Calculated results with some random noise added

formula, symmetry, system, method, remark, binding energy (positive if they attract) (Fermi level at mid-gap) [eV]
HfZrO4, Pc, "F on O's site next to interstitial O, an ordered alloy", approximate HSE06, F_O–O_i(-1) has rearranged away from the named sites, 0.8